ML estimates for possibly hypothetical materials (not calculations):

ML-r²SCAN+rVV10 with HSE06 band edges run on monoclinic AgInTeSe (space group Cc, monoclinic), fluorine replacing selenium, growth conditions most conducive to defect formation (remark: further charges may be stable) finished: formation energy ΔEf with the Fermi level at the center of the bandgap = 1.35 eV
ML-DFT-HSE06 run on Ba2CaAl2As4 (space group C2/m), Li on Ca's site (remark: further charges may be stable) finished: acceptor ionization energy (0/−1) = 0.03 eV
an ML model of a dielectric-dependent hybrid+SOC run on interface of β-AlGaO3 with β-Ga2O3 (substrate: β-AlIn0.25Ga0.75O3(−201)) (remark: this method failed a lab check) finished: ΔEc (β-Ga2O3 relative to β-AlGaO3) = -0.84 eV
ML-HSE06, on the structure from r²SCAN+D4 run on Cu2ZnTiSe4 (space group P-42m) finished: ε∞ (HSE06) = 6.90
ML-DFT-r2SCAN run on rhombohedral MnPd (space group R-3m, rhombohedral), (01-12) face finished: vacuum work function = 4.32 eV
ML-DFT-r2SCAN run on hexagonal La3Rh2IrSn3 (space group P-62m, hexagonal) finished: shear modulus = 35.2 GPa
ML-r²SCAN+rVV10 run on amorphous germanium-tellurium-sulfur (31 at.% Ge, 52 at.% Te and 17 at.% S) (remark: a learned potential made the glass) finished: elastic modulus = 21.0 GPa
ML-r²SCAN+rVV10 with HSE06 band edges run on half-Heusler DyNiSb (110) deposited on tetragonal BaTiO3 (110) (remark: 4f levels left out) finished: ΔEv (DyNiSb relative to BaTiO3) = 3.27 eV
ML-HSE06+SOC run on interface of CdS1−xTex (x = 0.375) with MgS (substrate: In0.125Ga0.875As(001)) (remark: this method failed a lab check) finished: ΔEc (MgS relative to CdS0.625Te0.375) = 1.25 eV
ML-r²SCAN with HSE06's shift run on amorphous silicon-sulfur (41 at.% Si and 59 at.% S) (remark: a learned potential made the glass; this method failed a lab check) finished: estimated E_Tauc = 2.92 eV
ML-DFT-HSE06 run on trigonal CdBVO5 (space group P3221, trigonal) finished: estimated E_gap = 4.20 eV
ML-r²SCAN+rVV10 run on a-Sc24Y21.3O27.9N26.8 (remark: a learned potential made the glass) finished: elastic modulus = 122 GPa
ML-DFT-r2SCAN run on hexagonal Ti6SiGeC4 (space group P63/mmc, hexagonal) finished: K0 = 193 GPa
ML-DFT-r2SCAN run on tetragonal VFe2Pt (space group P4/mmm, tetragonal), (001) face finished: vacuum work function = 4.52 eV
ML-DFT-r2SCAN run on tetragonal Li4Rh2B (space group I4/mmm, tetragonal) finished: plasma energy ħω_p = 4.74 eV
ML-DFT-r2SCAN run on trigonal LiYCu2P2 (space group P-3m1, trigonal) finished: plasma energy ħω_p = 1.74 eV
ML-r²SCAN+rVV10 run on a-Ca17.6Si12.7Bi10.7O59 (remark: a learned potential made the glass) finished: formation energy E_f = -2.74 eV/atom
ML-DFT-r2SCAN run on Hf2Au contact to AlGaN2 (0001) finished: specific interface energy γi = -0.09 J m-2
ML-DFT-r2SCAN run on orthorhombic Re6MnRu (space group Amm2, orthorhombic) finished: plasma energy ħω_p = 4.53 eV
ML-r²SCAN+rVV10 run on rhombohedral SiAs2Te4 (space group R-3m, rhombohedral), (0001) face finished: vacuum work function = 4.46 eV
ML-r²SCAN+rVV10 run on cubic CaS (100)/monoclinic BiO2 (111) junction (remark: this method failed a lab check) finished: work per unit area to separate the interface into two free surfaces = 1.08 J m-2
ML-DFT-r2SCAN run on a-Ge15.9Al14.8Si3.6Ga1.8O63.9 (remark: a learned potential made the glass) finished: static dielectric constant ε0 = 7.45
ML-r²SCAN+rVV10 with HSE06 band edges run on Cmcm La3TaO7(100) on R-3m KTbS2(10-14) (remark: 4f levels left out) finished: ΔEv (La3TaO7 relative to KTbS2) = -1.22 eV
ML-r²SCAN+rVV10 run on YS3 homobilayer (remark: this method failed a lab check) finished: energy per unit area required to separate the layers = 0.328 J m-2